Calculated results with some random noise added

We ran approximate HSE06 on Cd on Ga's site next to interstitial F in wurtzite GaN in P63mc (remark: Cd_Ga–F_i(+1) can rearrange into a lower defect; Cd_Ga–F_i can rearrange into a lower defect) and found that its E_CBM - E(0/1+) is 3.52 eV. We ran approximate HSE06 on substitutional Ge on the La site (Ge_La) in hexagonal lanthanum(III) oxide in P-3m1 and found that its E_CBM - E(1-/1+) is 2.06 eV. We ran approximate HSE06 on an Au–B defect pair (Au_Si–B_Si) in diamond cubic elemental silicon and found that its E_CBM - E(1-/0) is 0.84 eV. We ran approximate HSE06 on a Cl–N defect pair (Cl_O–N_O) in β-gallia and found that its E_CBM - E(1+/2+) is 2.92 eV. When an In–S defect pair (In_Hf–S_O) in baddeleyite-type hafnium dioxide is calculated with approximate HSE06 (remark: In_Hf–S_O(+7) may not be converged; In_Hf–S_O(+5) can rearrange into a lower defect; In_Hf–S_O(+5) may not be converged; a level of In_Hf–S_O may be missing), the E_CBM - E(5+/7+) is 5.75 eV. We ran approximate HSE06 on a F–vacancy defect pair (F_O–V_O) in rocksalt magnesia (remark: at or just beyond a band edge in HSE06) and found that its E_CBM - E(0/1+) is -0.46 eV. We ran approximate HSE06 on a C–H defect pair (C_As–H_i) in zincblende aluminium arsenide in F-43m and found that its E_CBM - E(2-/0) is -0.02 eV. We ran approximate HSE06 on a vacancy of Hf next to a vacancy of O in HfSiO4 in I41/amd and found that its E_CBM - E(2-/0) is 5.17 eV. When a C–H defect pair (C_N–H_i) in wurtzite aluminium nitride in P63mc is calculated with approximate HSE06, the E_CBM - E(0/1+) is 5.35 eV. When an Al–vacancy defect pair (Al_Ti–V_O) in antiferrodistortive strontium titanium oxide is calculated with approximate HSE06 (remark: sensitive to the host's soft mode; the perfect host can distort, which the reference lacks), the E_CBM - E(1+/2+) is 2.66 eV. We ran approximate HSE06 on a Mg–Zn defect pair (Mg_Cu–Zn_Cu) in dicopper oxide in Pn-3m (remark: the host may rearrange around Mg_Cu–Zn_Cu(0); the host may rearrange around Mg_Cu–Zn_Cu(-1); at or just beyond a band edge in HSE06) and found that its E_CBM - E(1-/0) is -0.47 eV. We ran approximate HSE06 on Hf on Y's site next to N on O's site in cubic Y2O3 in Ia-3 and found that its E_CBM - E(1+/3+) is 4.15 eV.